# A fitted model's guesses for real and hypothetical materials

| formula | symmetry | method | distance to the next valence band of its spin [eV] |
|---|---|---|---|
| K4Na3LiU4F24 | #163 | ML-r2SCAN+U | 0.00 |
| Sr2GaNpO6 | #14 | ML-r2SCAN+U | 0.02 |
| MnGe2Te2F2 | #1 | ML-r2SCAN | 0.25 |
| PbMn2Ge4O12 | #125 | ML-r2SCAN+U | 0.00 |
| Cs2NaVCl6 | #225 | ML-r2SCAN+U+rVV10 | 0.01 |
| CeAlH6 | R-3m | ML-r2SCAN | 1.01 |
| Na4CrO4 | #63 | ML-r2SCAN+U | 0.00 |
| Li3CeNp2Te6 | #12 | ML-r2SCAN | 0.08 |
| SrCuTi4O10 | #130 | ML-r2SCAN | 0.00 |
| C17H13CuI3O6 | #2 | ML-r2SCAN+rVV10 | 0.24 |
| YAgNiF6 | #163 | ML-r2SCAN+U | 0.00 |
| Ga16H20CoN14 | #2 | ML-r2SCAN+rVV10 | 0.09 |
| NaFe(SO4)As | #15 | ML-r2SCAN+U | 0.02 |
| NiHfF6 | #81 | ML-r2SCAN+U | 0.00 |
| CrSb2H12 | #2 | ML-r2SCAN+U+rVV10 | 0.96 |
| RbSrCr2F9 | #62 | ML-r2SCAN+U | 0.00 |
| Rb3Sc3CuRh2O18 | #149 | ML-r2SCAN | 0.04 |
| Cu4SnO4 | #54 | ML-r2SCAN+U | 0.00 |
| BaCrSe2F | #11 | ML-r2SCAN | 0.13 |
| BaCoO2Cl | #63 | ML-r2SCAN+U | 0.02 |
| CaZnNi8O10 | #87 | ML-r2SCAN+U | 0.01 |
| barium hexafluoroiridate(IV) | #148 | ML-r2SCAN | 0.00 |
| PbCa2NpBr8 | #10 | ML-r2SCAN+rVV10 | 0.10 |
| Na3NiRh3S8 | #166 | ML-r2SCAN | 0.00 |
| Na2Li14Mn3O13 | #8 | ML-r2SCAN+U | 0.19 |
| CrNiAsPO9 | #62 | ML-r2SCAN+U | 0.00 |
| CuCrTiO4 | #4 | ML-r2SCAN+U | 0.01 |
| Na2MnSnCl6 | #146 | ML-r2SCAN+U+rVV10 | 0.17 |
| C14H26CuO20U2 | #2 | ML-r2SCAN+rVV10 | 0.19 |
| RbCd2MoBr8 | Cmm2 | ML-r2SCAN+U+rVV10 | 0.02 |
| Li4Ce3PuO8 | R-3m | ML-r2SCAN | 0.01 |
| Rb3MoF7 | #127 | ML-r2SCAN+U | 0.00 |